Neural-network predictions.

Crystal & Space group & System & Theory & Remark & Result \\
\hline
β-Al0.5Ga1.5O3/β-AlIn0.5Ga0.5O3 on β-Ga2O3(010) & - & - & an ML model of a dielectric-dependent hybrid+SOC & this method failed a lab check & VBO (β-Al0.5Ga1.5O3 − β-AlIn0.5Ga0.5O3) 0.12 eV \\
Sr3Sn8P14 & P21/c, no. 14 & Va_P & ML-r2SCAN with HSE06 band edges & further charges may be stable & (0/-) charge transition level above the VBM 0.74 eV \\
amorphous Al33.1Ta4.9O62 & - & - & ML-r2SCAN with HSE06's shift & a learned potential made the glass; this method failed a lab check & predicted band gap energy by the Tauc method 5.22 eV \\
Ca2B5 & C2/c & - & ML-DFT-PBEsol & - & resistivity ρ at 300 K 62 micro-ohm cm \\
SiGe (100) with a CoGa3 overlayer & - & - & ML-r2SCAN with HSE06 band edges & this method failed a lab check & electron injection barrier 0.67 eV \\
Co (0001) bonded to Al-ended Ti3AlC2 (0001) & - & - & ML-r2SCAN+rVV10 & this method failed a lab check & work of interfacial separation per unit area 3.85 J/m^2 \\
amorphous Si29.5Y6.6Ta2.7O31.8N29.3 & - & - & ML-r2SCAN+rVV10 & a learned potential made the glass & Young's modulus E 140 GPa \\
CsNdTe2 & Fd-3m, no. 227 & - & ML-r2SCAN+D4 & - & bulk modulus B0 29.8 GPa \\
LaSn2Ge & C2/m, no. 12 & - & ML-DFT-r2SCAN & - & plasma energy ħω_p 4.03 eV \\
amorphous Hf42Ta32Bi26 oxide & - & - & ML-r2SCAN+rVV10 & a learned potential made the glass & E_form -2.98 eV per atom \\
WPd2Pt & P4mm, no. 99 & - & ML-DFT-r2SCAN & - & plasma energy ħω_p 6.37 eV \\
Ta7NbNi4H12 & Pna21, no. 33 & - & ML-DFT-r2SCAN & - & bulk modulus B0 214 GPa \\
Ba2AlTeO6 & R-3m, no. 166 & - & ML-DFT-HSE06 & - & high-frequency dielectric constant ε∞ 4.12 \\
ZrTiO4 & P2/c & F on O's site, in the growth that favours it most & ML-r2SCAN with HSE06 band edges & further charges may be stable & E_form (EF at midgap) -1.20 eV \\
P4/nmm LaOF(100) on Fd-3m MgAl2O4(111), fit 3 & - & - & ML-r2SCAN+rVV10 with HSE06 band edges & - & VBO (LaOF − MgAl2O4) 0.00 eV \\
ScHo3C3 & P63/mmc, no. 194 & - & ML-DFT-r2SCAN & without LO-TO splitting & highest-frequency Γ mode without LO–TO splitting 650 1/cm \\